{"formula": "Im-3m Li(111) on P-3m1 Ge2As2Te5(0001)", "xc": "ML-r²SCAN+rVV10", "shortest distance across [Å]": 2.6}
{"formula": "Li4VN3", "sg": "No. 73", "xc": "ML-DFT-r2SCAN", "mean phonon frequency [cm-1]": 445}